Formula & Functional & Remark & Static dielectric constant \\
\hline
amorphous Al33W28Hf20In19 oxide & ML-r2SCAN & a learned potential made the glass & 12.0 \\
(ZrO$_2$)$_{0.765}$(Ta$_2$O$_5$)$_{0.123}$(Nb$_2$O$_5$)$_{0.111}$ glass & ML-r2SCAN & a learned potential made the glass & 22.9 \\
amorphous Si63Ti18O10H9 at 2.172 g/cm³ & ML-r2SCAN & a learned potential made the glass & 16.3 \\
(GeO$_2$)$_{0.489}$(TiO$_2$)$_{0.375}$(Ta$_2$O$_5$)$_{0.136}$ glass & ML-r2SCAN & a learned potential made the glass & 12.8 \\
(ZrO$_2$)$_{0.593}$(TiO$_2$)$_{0.308}$(Bi$_2$O$_3$)$_{0.099}$ glass & ML-r2SCAN & a learned potential made the glass & 25.9 \\
(SiO$_2$)$_{0.639}$(K$_2$O)$_{0.224}$(Na$_2$O)$_{0.136}$ glass & ML-r2SCAN & a learned potential made the glass & 6.33 \\
Hf$_{0.7}$Al$_{0.3}$O$_{1.662}$N$_{0.125}$ glass & ML-r2SCAN & a learned potential made the glass & 17.0 \\
amorphous Si83N8B9 at 2.330 g/cm³ & ML-r2SCAN & a learned potential made the glass & 17.9 \\
(SnO$_2$)$_{0.659}$(Al$_2$O$_3$)$_{0.156}$(ZnO)$_{0.185}$ glass & ML-r2SCAN & a learned potential made the glass & 13.2 \\
amorphous Ge28Ga12S31Te29 & ML-r2SCAN & a learned potential made the glass & 17.3 \\
Ir$_{15}$Ag$_{15}$S$_{70}$ glass (at.%) & ML-r2SCAN & a learned potential made the glass & 14.3 \\
(Al$_2$O$_3$)$_{0.389}$(GeO$_2$)$_{0.542}$(SiO$_2$)$_{0.069}$ glass & ML-r2SCAN & a learned potential made the glass & 8.2 \\
amorphous Hf73Sr19Bi8 oxide & ML-r2SCAN & a learned potential made the glass & 18.2 \\
Hf$_{0.97}$Ca$_{0.03}$O$_{0.75}$N$_{0.813}$ glass & ML-r2SCAN & a learned potential made the glass & 24.9 \\
(HfO$_2$)$_{0.51}$(SrO)$_{0.24}$(ZrO$_2$)$_{0.12}$(SiO$_2$)$_{0.13}$ glass & ML-r2SCAN & a learned potential made the glass & 15.1 \\
amorphous Hf50Si21Al15Ti14 oxide & ML-r2SCAN & a learned potential made the glass & 13.8 \\
(SiO$_2$)$_{0.659}$(Li$_2$O)$_{0.136}$(CaO)$_{0.205}$ glass & ML-r2SCAN & a learned potential made the glass & 6.64 \\
(In$_2$O$_3$)$_{0.429}$(ZnO)$_{0.571}$ glass & ML-r2SCAN & a learned potential made the glass & 15.0 \\
amorphous In41Zn34Ga25 oxide & ML-r2SCAN & a learned potential made the glass & 14.1 \\
(SiO$_2$)$_{0.546}$(HfO$_2$)$_{0.423}$(Na$_2$O)$_{0.031}$ glass & ML-r2SCAN & a learned potential made the glass & 8.3 \\
amorphous Bi18P20Se27Te35 & ML-r2SCAN & a learned potential made the glass & 26.7 \\
(TiO$_2$)$_{0.568}$(ZnO)$_{0.379}$(In$_2$O$_3$)$_{0.053}$ glass & ML-r2SCAN & a learned potential made the glass & 23.4 \\
Hf$_{0.94}$Y$_{0.06}$O$_{1.798}$N$_{0.115}$ glass & ML-r2SCAN & a learned potential made the glass & 20.0 \\
(GeO$_2$)$_{0.6}$(TiO$_2$)$_{0.4}$ glass & ML-r2SCAN & a learned potential made the glass & 10.3 \\
amorphous Ga77Co23 oxide & ML-r2SCAN & a learned potential made the glass & 11.6 \\
amorphous Zr76Na24 oxynitride with 12% N & ML-r2SCAN & a learned potential made the glass & 21.0 \\
Hf$_7$Se$_{93}$ glass (at.%) & ML-r2SCAN & a learned potential made the glass & 9.4 \\
amorphous Hf32Al31Sn19Zn18 oxide & ML-r2SCAN & a learned potential made the glass & 14.2 \\
amorphous Si81Ge19 oxide & ML-r2SCAN & a learned potential made the glass & 4.09 \\
amorphous Sn66Al17Zn17 oxide & ML-r2SCAN & a learned potential made the glass & 13.8 \\
amorphous Ti-doped SiO$_{2}$ (11 cation % Ti) & ML-r2SCAN & a learned potential made the glass & 4.30 \\
(TiO$_2$)$_{0.942}$(Y$_2$O$_3$)$_{0.058}$ glass & ML-r2SCAN & a learned potential made the glass & 30.8 \\